Compound  Space group  Theory  First-order pressure coefficient of the electronic gap [meV/GPa]
MnTi3Sn2(PO4)6  P-1  ML-r2SCAN+U  -15